Surrogate-model predictions

- TiSe(10-10) on top of BaAu2P4(001): ML-r2SCAN+rVV10 (remark: this method failed a lab check: work of separation) ideal work of separation 1.47 J m-2
- Be(0001) on top of Sr2TiO4(001): ML-r2SCAN+rVV10 (remark: this method failed a lab check: work of separation) ideal work of separation 1.31 J m-2
- R-3m SrSn2As2(0001) on I4/mmm Y2BiO2(101): ML-r2SCAN+rVV10 ideal work of separation 0.62 J m-2
- YH2(111) on top of TbTe(100): ML-r2SCAN+rVV10 ideal work of separation 0.96 J m-2
- LaGa2(0001) on top of NdZn(111): ML-r2SCAN+rVV10 ideal work of separation 2.27 J m-2
- YCuO2(10-10) on top of RbLuO2(10-14): ML-r2SCAN+rVV10 ideal work of separation 0.99 J m-2
- Ta6S(10-1) on top of TiGa3(112): ML-r2SCAN+rVV10 ideal work of separation 3.23 J m-2
- rhombohedral GeTe(11-20) on top of cubic CsPbBr3(100): ML-r2SCAN+rVV10 ideal work of separation 0.33 J m-2
- Sr(111) coating on Ta-ended TaN(0001) (ε-TaN structure): ML-r2SCAN+rVV10 (remark: this method has passed no lab check, and failed one on pairs that react) ideal work of separation 2.7 J m-2
- Pnma ZrPtGe(101) on Fm-3m Ca(100): ML-r2SCAN+rVV10 ideal work of separation 2.35 J m-2
- Bi(0001) coating on TiO2(001) (brookite structure): ML-r2SCAN+rVV10 (remark: this method failed a lab check: a work of adhesion's change between two substrates) ideal work of separation 0.32 J m-2
- Co2Si(100) on top of Ba2ZrS4(001): ML-r2SCAN+rVV10 (remark: this method failed a lab check: work of separation) ideal work of separation 1.93 J m-2
- CaPtF6(01-12) on top of MgNb2O6(100): ML-r2SCAN+rVV10 ideal work of separation 0.77 J m-2
- hexagonal La(0001) on top of LuPd(100): ML-r2SCAN+rVV10 ideal work of separation 2.63 J m-2
- ZrB2(0001) on top of K3Sb(0001): ML-r2SCAN+rVV10 (remark: this method failed a lab check: work of separation) ideal work of separation 1.02 J m-2
- Rh(111) coating on LaB6(111) (calcium hexaboride type): ML-r2SCAN+rVV10 (remark: this method has passed no lab check, and failed one on pairs that react) ideal work of separation 3.4 J m-2